Machine-learning estimates, not calculations

According to estimated r2SCAN+rVV10, Nb₃B₂(100) (P4/mbm) on a CuInO₂(01-12) (R-3m) substrate (remark: this method failed a lab check: work of separation) has a work of separation of 3.1 J/m². According to estimated r2SCAN+rVV10, Ti₆Ge₅(010) (Ibam) on an YB₁₂(100) (Fm-3m) substrate has a work of separation of 3.22 J/m². At the estimated r2SCAN+rVV10 level, Fd-3m NdPt2(110) on P-3m1 Cs2PtC2(10-10) (remark: this method failed a lab check: work of separation) shows a work of separation of 0.83 J/m². According to estimated r2SCAN+rVV10, Y₃Ge₄(001) (Cmcm) on a Fe(111) (Im-3m) substrate has a work of separation of 2.99 J/m². At the estimated r2SCAN+rVV10 level, P42/mnm TaO2(100) on P6/mmm MgB2(10-10) shows a work of separation of 2.06 J/m². According to estimated r2SCAN+rVV10, Pbcn Mo2C(111) on Fm-3m Pd(111) has a work of separation of 4.21 J/m². According to estimated r2SCAN+rVV10, Mo₅Ge₃(100) (I4/mcm) on a MgCN₂(01-12) (R-3m) substrate (remark: this method failed a lab check: work of separation) has a work of separation of 0.85 J/m². At the estimated r2SCAN+rVV10 level, R-3m KPrO2(10-14) on P42/nmc HfO2(100) shows a work of separation of 1.57 J/m². At the estimated r2SCAN+rVV10 level, P63/mmc Re(0001) on C2/m CuNbO3(021) (remark: this method failed a lab check: work of separation) shows a work of separation of 1.49 J/m². At the estimated r2SCAN+rVV10 level, PtCoO₂(01-12) (R-3m) on a SrTl(110) (Pm-3m) substrate shows a work of separation of 2.11 J/m². At the estimated r2SCAN+rVV10 level, ZrO₂(100) (Pca2₁) on a SbI₃(10-11) (R-3) substrate shows a work of separation of 0.54 J/m². According to estimated r2SCAN+rVV10, SrO(100) (Fm-3m) on an YAlO₃(001) (Pnma) substrate has a work of separation of 0.91 J/m². At the estimated r2SCAN+rVV10 level, NbN(10-11) (P-6m2) on a LiI(100) (Fm-3m) substrate (remark: this method failed a lab check: work of separation) shows a work of separation of 0.92 J/m². At the estimated r2SCAN+rVV10 level, Ta₂B(101) (I4/mcm) on a LaPt₂(110) (Fd-3m) substrate shows a work of separation of 4.47 J/m². According to estimated r2SCAN+rVV10, TiAl(101) on La₂SiO₅(100) (remark: this method failed a lab check: a work of adhesion's change between two substrates) has a work of separation of 1.39 J/m². At the estimated r2SCAN+rVV10 level, NiSi₂(110) (Fm-3m) on a K₂O(111) (Fm-3m) substrate (remark: this method failed a lab check: work of separation) shows a work of separation of 0.63 J/m². At the estimated r2SCAN+rVV10 level, P4/mmm TiAl(110) on P63/mmc Pt2Si3(10-10) shows a work of separation of 2.92 J/m². According to estimated r2SCAN+rVV10, NiAs(10-11) (P6₃/mmc) on a TaN(10-10) (P-6m2) substrate has a work of separation of 1.59 J/m². According to estimated r2SCAN+rVV10, Co(10-10) (P6₃/mmc) on a CaAgAs(10-10) (P-62m) substrate (remark: this method failed a lab check: work of separation) has a work of separation of 2.35 J/m². According to estimated r2SCAN+rVV10, TaAs(001) (I4₁md) on an Ag₂SiS₃(001) (P2₁/c) substrate (remark: this method failed a lab check: work of separation) has a work of separation of 2.15 J/m². At the estimated r2SCAN+rVV10 level, P-6m2 MoC(10-10) on Pm-3m HoMg(100) shows a work of separation of 4.01 J/m². At the estimated r2SCAN+rVV10 level, Pnma IrSi(010) on P63mc MoN(10-11) shows a work of separation of 3.19 J/m². At the estimated r2SCAN+rVV10 level, BaBr₂(001) (Pnma) on a ZnAs₂(100) (P2₁/c) substrate shows a work of separation of 0.33 J/m². At the estimated r2SCAN+rVV10 level, B₁₃C₂(0001) (R-3m) on an OsP₂(010) (Pnnm) substrate (remark: this method failed a lab check: work of separation) shows a work of separation of 4.46 J/m². At the estimated r2SCAN+rVV10 level, Pd₂Ge(11-21) (P-62m) on a RuAl₂(111) (Fddd) substrate (remark: this method failed a lab check: work of separation) shows a work of separation of 2.9 J/m². At the estimated r2SCAN+rVV10 level, RbHgF₃(110) (Pm-3m) on a KNdTe₂(10-14) (R-3m) substrate shows a work of separation of 1.12 J/m². According to estimated r2SCAN+rVV10, Fd-3m ZrMo2(111) on C2/c CaAl4O7(100) (remark: this method failed a lab check: work of separation) has a work of separation of 1.91 J/m². According to estimated r2SCAN+rVV10, Sb₂TeSe₂(0001) (R3m) on a Cs₂GeF₆(111) (Fm-3m) substrate has a work of separation of 0.16 J/m². According to estimated r2SCAN+rVV10, TmMg(100) (Pm-3m) on a Ta₂Si(112) (I4/mcm) substrate has a work of separation of 3.25 J/m². According to estimated r2SCAN+rVV10, Rh(111) on TiO2-terminated BaTiO₃(001) (remark: this method failed a lab check: a work of adhesion's change between two substrates) has a work of separation of 1.78 J/m². According to estimated r2SCAN+rVV10, Fm-3m YSb(100) on I-42d AgGaSe2(101) (remark: this method failed a lab check: work of separation) has a work of separation of 0.62 J/m². According to estimated r2SCAN+rVV10, GdTaO₄(001) (P2/c) on a NaNO₃(10-11) (R-3c) substrate has a work of separation of 0.64 J/m².